# Learned estimates of DFT results

We ran ML-HSE06+D3 on Cs3LiMgInAs3 (Aem2) and found that its formation energy from the elements is -0.66 eV atom⁻¹. We ran ML-DFT (r2SCAN) on a (101)-oriented surface of Ti<sub>5</sub>Ir<sub>4</sub>Cu (P4/mmm) and found that its surface energy is 2.17 J/m2. We ran ML-DFT (r2SCAN) on crystalline Mo3NbN4 on amorphous HfO2 (remark: a learned potential made the glass; this method failed a lab check) and found that its gate electrode EWF is 3.87 eV. We ran ML-hybrid DFT (HSE06) on Os vacancy in Na6As4H14Os3 (Cmce) (remark: further charges may be stable) and found that its ε(0/-1) − E<sub>v</sub> is 1.57 eV. We ran ML-DFT (r2SCAN) on a (001)-oriented surface of Ti<sub>2</sub>MoGa<sub>6</sub> (C222) and found that its surface energy is 1.65 J/m2. When amorphous Ta41Si27Hf20Lu12 oxide is calculated with ML-r2SCAN with HSE06's shift (remark: a learned potential made the glass; this method failed a lab check), the estimated optical band gap E<sub>g</sub> from the Tauc plot is 5.04 eV. We ran ML-r2SCAN with HSE06 band edges on a vacant O site in La<sub>2</sub>MgSc<sub>4</sub>MoO<sub>12</sub> (P4<sub>2</sub>/mnm) (at the allowed chemical potentials that minimize its formation energy) (remark: further charges may be stable) and found that its formation energy (E<sub>F</sub> = E<sub>g</sub>/2) is 1.29 eV. When glassy Ge<sub>14.1</sub>Si<sub>11.5</sub>Pb<sub>11.5</sub>O<sub>62.8</sub> is calculated with ML-r2SCAN with HSE06's shift (remark: a learned potential made the glass; this method failed a lab check), the estimated optical band gap E<sub>g</sub> from the Tauc plot is 4.36 eV.